Calculated results with some random noise added

At the approximate HSE06 level, the C_O-C_O complex in monoclinic ZrO2 (remark: a level of C_O–C_O may be missing) shows a binding energy Eb for n-type limit, EF = Ec (positive = bound) of -0.95 eV. At the approximate HSE06 level, Al on Hf's site next to Y on Hf's site in HfZrO4 in Pc (an ordered alloy) (remark: the host may rearrange around Al_Hf–Y_Hf(0)) shows an E(0/−2) - E_VBM of 1.31 eV. According to approximate HSE06, Ga on Mg's site next to Sc on Mg's site in MgO in Fm-3m has a binding energy Eb for (Ga_Mg-Sc_Mg)^0 from Ga_Mg^-1 + Sc_Mg^+1 (positive = bound) of 0.57 eV. According to approximate HSE06, the H_i-Vac_O complex in ZnO (remark: the atom fills the vacancy) has an E_CBM - E(+3/+1) of 1.54 eV. At the approximate HSE06 level, the Ba_Hf-Al_Hf complex in monoclinic HfO2 (remark: the host may rearrange around Al_Hf–Ba_Hf(-1); the host may rearrange around Ba_Hf(0)) shows a binding energy Eb for (Al_Hf-Ba_Hf)^-1 from Al_Hf^-1 + Ba_Hf^0 (positive = bound) of 1.96 eV. According to approximate HSE06, the H_i-Vac_Si complex in Si has an E_CBM - E(0/−1) of 0.91 eV. According to approximate HSE06, Al migration by the interstitial mechanism in GeO2 in P42/mnm (rutile, charge +3) has an energy barrier for migration along [0 0 1] of 0.73 eV. At the approximate HSE06 level, the Si_Ga-C_O complex in monoclinic Ga2O3 shows a binding energy Eb for (C_O-Si_Ga)^+1 from C_O^0 + Si_Ga^+1 (positive = bound) of -0.08 eV. At the approximate HSE06 level, the F_O-F_O complex in α-quartz SiO2 shows a binding energy Eb for EF = Ev + Eg/2 (positive = bound) of 0.57 eV. According to approximate HSE06, the Mg_Al-C_O complex in sapphire (Al2O3) has a binding energy Eb for (C_O-Mg_Al)^-1 from C_O^0 + Mg_Al^-1 (positive = bound) of -0.05 eV. At the approximate r2SCAN level, Hf diffusing interstitially in InGaZnO4 in P2/m, #10 (ordered crystalline, charge state +4) (remark: In r2SCAN a form with the displaced host atom further from the guest, or the host further rearranged, lies up to 0.9 eV below the lowest compact form) shows an energy barrier for migration along [0 1 0] of 2.17 eV. At the approximate HSE06 level, the H_i-P_Si complex in HfSiO4 in I4_1/amd, #141 (remark: the host may rearrange around P_Si–H_i(-6); some electrons of P_Si–H_i(-6) may be the host's own; P_Si–H_i(-6) may not be converged; some electrons of P_Si(-5) may be the host's own; P_Si(-5) may not be converged) shows a binding energy Eb for (P_Si-H_i)^-6 from P_Si^-5 + H_i^-1 (positive = bound) of 0.03 eV. At the approximate HSE06 level, the Vac_N-Mg_Ga complex in GaN shows a binding energy Eb for (Mg_Ga-Vac_N)^0 from Mg_Ga^-1 + Vac_N^+1 (positive = bound) of 0.87 eV. According to approximate r2SCAN, Ti diffusing interstitially in GaAs (charge state +1, unpaired electrons: 3) has a migration barrier in all three dimensions of 1.35 eV. At the approximate r2SCAN level, diffusion of Al-site Be via Al vacancies in AlN (charge state -4) (remark: The guest and the vacancy have formal charges of one sign, so they may repel, and be kept together only by the definition) shows a migration energy barrier Em parallel to the (0 0 1) plane of 1.65 eV. At the approximate HSE06 level, the Vac_S-O_S complex in 2H-MoS2 shows an E(0/−1) - E_VBM of 0.55 eV. According to approximate HSE06, the H_i-S_P complex in InP has a binding energy Eb for (S_P-H_i)^0 from S_P^+1 + H_i^-1 (positive = bound) of 0.3 eV. According to approximate r2SCAN, vanadium diffusing interstitially in BAs in F-43m, #216 (zinc-blende, charge state 0, unpaired electrons: 1) (remark: If the spin changes on the way, to 3 unpaired electrons, the barrier in r2SCAN could be as low as 2.75 eV; If the spin changes on the way, to 3 unpaired electrons, the barrier in HSE06 could be as low as 2.60 eV) has a migration barrier in all three dimensions of 3.12 eV. According to approximate HSE06, the Vac_C-As_Si complex in 4H-SiC has an E_CBM - E(+2/+1) of 2.39 eV. At the approximate r2SCAN level, Ru diffusing interstitially in InGaAs2 in P-4m2, #115 (ordered zinc-blende, charge state +1, unpaired electrons: 1) (remark: The search reached its limit of time before it had tried every likely hop, so a lower path is likelier than usual) shows a migration energy barrier Em parallel to the (0 0 1) plane of 1.13 eV. At the approximate HSE06 level, the point defect F_i in fluorite CaF2 shows an E(0/−1) - E_VBM of 2.32 eV. According to approximate HSE06, the O_N-Mg_Si complex in β-Si3N4 has a binding energy Eb for (Mg_Si-O_N)^+1 from Mg_Si^0 + O_N^+1 (positive = bound) of 1.27 eV. At the approximate HSE06 level, the point defect Re_W in 2H-WSe2 in P6_3/mmc, #194 (remark: the donor level of Re_W is probably too deep) shows an E(+1/0) - E_VBM of 1 eV. At the approximate HSE06 level, the Vac_Be-B_Be complex in bromellite (BeO) shows a binding energy Eb for (B_Be-Vac_Be)^0 from B_Be^+1 + Vac_Be^-1 (positive = bound) of 1.47 eV.